Estimates, from a fitted model

# ML-estimated Debye characteristic temperature [kelvins]; ML-estimated thermal conductivity [W/(m K)]
CaBi3: 122 15.0
Nd(InSe2)3: 206 0.65
Y2AlSi: 384 8.9
Ga0.5Mo5P2.5: 434 8.7
TbTe2Se: 180 24.5
Si2Zr2Li2CoIr: 419 6.4
Ag0.955O0.045: 219 172
Ir0.99Co0.01: 413 137